To the reader: each result here is what a machine-learned model estimates the named functional would give, not a calculation or measurement. Some random noise has been added.

The ML-estimated r2SCAN+rVV10 functional places the interfacial work of separation for the Pb(111)/RuB2(110) (ruthenium diboride structure) stack with H impurities at 1.4e15 cm⁻² between the layers (remark: this method has passed no lab check, and failed one on pairs that react) at about 0.40 J/m2.
What does ML-estimated r2SCAN give for the interfacial segregation energy of Li at an interstitial site at the interface that Si(110) forms with Hf (hcp) (remark: an idealized interface)? -0.8 eV.
If you need the segregation energy (minimum dopant energy over interface sites minus its energy within the semiconductor) for the amorphous Y0.9Hf0.1O1.55/SiGe3(001) heterointerface hosting one S atom in place of a host Si atom (remark: an idealized interface; a learned potential made the glass), ML-estimated r2SCAN gives -1.2 eV.
The predicted binding energy (neutral pair relative to its separate neutral parts, positive if bound) for F at an interstitial site with a single Pd interstitial as its nearest neighbour in SnO2, using ML-estimated HSE06, is 3.2 eV.
This section concerns W(110) in contact with C-ended W2C(110) (ζ-Fe2N structure) across an interface containing Mg at an areal density of 10.7 nm^-2 (remark: this method has passed no lab check, and failed one on pairs that react), whose interfacial work of separation (both surfaces relaxed, impurity retained by the one that binds it more strongly) in ML-estimated r2SCAN+rVV10 is 3.01 J/m2.
In ML-estimated HSE06, the neutral complex binding energy associated with the nearest-neighbour configuration of interstitial Zr and the Li_B substitutional defect in bulk hexagonal BN is 7.6 eV.
We consider a layer of Ir(111) on a substrate of K2NiF4-type Sr2TiO4(001) with O impurities at 7.3e14 cm⁻² sandwiched between them (remark: not checked against measurements), for which the ML-estimated r2SCAN relaxed work of separation (impurity left on the energetically preferred surface) is 0.5 J/m2.
The value we adopt for the ML-estimated r2SCAN+rVV10 interfacial work of separation of a layer of Ag(111) on a substrate of TiO2(110) (rutile structure) with an amount of Mg equivalent to 2/3 ML sandwiched between them (remark: this method failed a lab check: a work of adhesion's change between two substrates) is 2.22 J/m2.
We report the ML-estimated HSE06 defect-defect binding energy for substitutional Bi on the Si site as a nearest neighbour of N on the Si sublattice in Si (remark: all defects neutral) as 2.1 eV.
In ML-estimated r2SCAN, the interface segregation energy (lowest-energy interface site minus semiconductor bulk site) associated with Mg substituting for Si at the interface of TaNi2 (relaxed from COD 1522278) on Si(111) (remark: an idealized interface) is -3.7 eV.
